Estimates, from a fitted model

We note that F5LaLi2 has an ML-estimated C_11 of 162 GPa. We note that MgBiF5 (magnesium bismuth fluoride) has an ML-estimated C_11 of 91 GPa. We note that Ga2.9In0.1SbP2 has an ML-estimated bandgap of 0.82 eV. We note that EuS2 (europium sulfide) has an ML-estimated formation energy of -1.86 eV atom⁻¹.